compound  space group  case  theory  remark  result
BeBa2HgTe4  I-4, tetragonal  -  ML-r²SCAN+rVV10, quasi-harmonic to first order  -  mean linear thermal expansion coefficient at room temperature from r2SCAN 14.5 ppm/K
LaZr2In4  I4/mmm, tetragonal  -  ML-r2SCAN  -  estimated band gap 0.00 eV
F-43m TiPtSn(110) on P-3m1 Ba5Nb4O15(0001)  -  -  ML-r²SCAN+rVV10 with HSE06 band edges  -  barrier height for holes going from TiPtSn to Ba5Nb4O15 3.41 eV
Bi3S4Cl  C2/m, monoclinic  -  ML-HSEsol  -  estimated band gap 1.70 eV
LiMnO2  P-31m  -  ML-r²SCAN+U  without LO-TO splitting  maximum zone-center phonon frequency (no LO-TO splitting) 609 cm-1
V2Ga5 on a F-terminated diamond (111) substrate  -  -  ML-r²SCAN with HSE06 band edges  this method failed a lab check  Schottky barrier to the conduction band 0.92 eV
Tl4PuO5  I4/m  -  ML-r²SCAN+U  -  B0 42.3 GPa
lithium manganate(V)  Pmc21, orthorhombic  -  ML-HSE06  -  high-frequency relative permittivity 3.18
SiGeMo2O10  P-1, triclinic  -  ML-r²SCAN+rVV10  -  effective mass of holes 4.3 m0
LaN2Ge2  I4/mmm  -  ML-r2SCAN  -  ρ(300 K) 37.7 μΩ·cm
La11Cs4Ag9  Cmmm, orthorhombic  -  ML-r2SCAN  -  plasma energy ħω_p 1.94 eV
Ca2YN2  R-3m, rhombohedral  -  ML-r2SCAN  without LO-TO splitting  maximum zone-center phonon frequency (no LO-TO splitting) 486 cm-1
LiGa3  R32  -  ML-r2SCAN  -  ρ(300 K) 33.1 μΩ·cm
Ge10H10ClBiO4  P21/m, monoclinic  -  ML-r²SCAN+rVV10  -  effective mass of holes 1.19 m0
monolayer phosphorene on Zn(0001)  -  -  ML-r²SCAN+rVV10 with HSE06 band edges  this method failed a lab check  Schottky barrier to the conduction band 0.35 eV
CuGaSn2P4  I-42m, tetragonal  -  ML-HSE06+D3  -  high-frequency relative permittivity 11.2
Al4GeC4  P63mc, hexagonal  -  ML-r²SCAN, without spin-orbit coupling, averaged at 300 K, over all directions  -  average hole effective mass 1.67 m0
Fm-3m HfN(100) on F-43m AlP(110)  -  -  ML-r²SCAN+rVV10 with HSE06 band edges  this method failed a lab check  Schottky barrier to the conduction band 0.84 eV
Cd4BeTe5  I-4, tetragonal  Cd-on-Te antisite defect, under the most favorable growth conditions for the defect  ML-r²SCAN with HSE06 band edges  further charges may be stable  formation energy (EF = Eg/2) 2.11 eV
ThMgFe8Ir2  P6/mmm  -  ML-r2SCAN  -  elastic shear modulus 62 GPa
Zr4RhPt2  R-3m, rhombohedral  -  ML-r2SCAN  -  estimated band gap 0.00 eV
interface between crystalline ScTa and a-Al2O3  -  -  ML-r2SCAN  a learned potential made the glass; this method failed a lab check  effective work function 3.52 eV
LiUBr2As4  C2, monoclinic  -  ML-HSE06  -  estimated band gap 1.28 eV
In2W3O12  P21/c  interstitial Co  an ML model of the study of a defect (r²SCAN, against HSE06's band edges)  further charges may be stable  E_form (mid-gap Fermi level, growth conditions favoring the defect) 0.59 eV
YZrNbO6  P312, trigonal  -  ML-r2SCAN  -  high-frequency relative permittivity 4.54
CuAu7(SeO3)8  P-1, triclinic  -  ML-HSE06  -  high-frequency relative permittivity 4.39
Cr2Cu4Si5O17  C2/m, monoclinic  -  ML-HSE06  -  estimated band gap 3.53 eV
Pt3Os on amorphous HfO2  -  -  ML-r2SCAN  a learned potential made the glass; this method failed a lab check  effective work function 4.92 eV
Y3Bi5O12  Fmm2, orthorhombic  -  ML-HSE06  -  estimated band gap 2.99 eV
MgNiSbRh  P-3m1, trigonal  -  ML-r2SCAN  without LO-TO splitting  maximum zone-center phonon frequency (no LO-TO splitting) 265 cm-1
LiYHf2N8  P2/c  -  ML-r2SCAN  -  CBM effective mass 1.14 m0
C13H14O2S2  P-1, triclinic  -  ML-r²SCAN+rVV10  -  CBM effective mass 5.2 m0